Estimates, from a fitted model

Ni0.2Au0.8 exhibits an ML-estimated stiffness coefficient C12 of 320 GPa.